Estimates, from a fitted model

# ML-estimated band gap energy [eV]; ML-estimated energy of formation [eV/atom]; ML-estimated melting temperature [K]; ML-estimated Debye temperature [kelvins]; ML-estimated atomic volume [Å³]
SrCuSe2: 0.98 -1.18 1197 225 23
Cu3Cd2Ga3S8: 2.18 -0.73 1345 294 20
DyFe0.95In0.05O3: 2.13 -2.85 2005 478 11.4
Tl2Zn3Te4: 1.39 -0.45 1049 153 29
ZrBr4 (C2/c, #15): 3.62 -1.58 598 128 33
KSnAuO0.09S2.91: 2.30 -0.67 880 151 27
Sr3Si(BiSe4)2: 1.15 -1.18 1231 194 28
Ba2AgCu3S5: 0.89 -1.04 1250 241 21
GaAs0.78Bi0.22: 0.49 -0.30 1093 286 24
K4Zn9CrO14: 2.67 -1.82 1359 353 14.5
Cd0.3In0.7P0.61S0.39: 1.62 -0.51 1272 257 25
SnZr0.45Ti0.55Se3: 0.72 -0.97 1150 196 25
Ba0.98Sr0.02Fe2Se3: 0.23 -1.03 1353 195 25
ErLa3S6: 2.23 -2.43 1947 283 24
La0.995Gd0.005Br3: 5.42 -2.36 1061 179 31
SrHf0.46Ti0.54O3 (Pm-3m): 3.42 -3.57 2603 494 12.7
K0.4Cs0.6BaAsS4 (Pnma): 2.84 -1.23 1030 181 29
GaI2.6Ta0.4O9: 3.99 -0.92 847 256 14.7
Sm6I13: 1.54 -1.66 1050 130 38
RbSrHfO3F: 5.77 -3.41 1968 361 16.6
GdH5Se2O8: 5.30 -1.48 716 303 11.5
BaBe2P2 (P-3m1): 1.23 -0.84 1895 438 18.5
ErH3Cl6: 6.59 -1.49 409 176 22
Fe2Co3Rh6S14: 0.40 -0.56 1428 346 16.3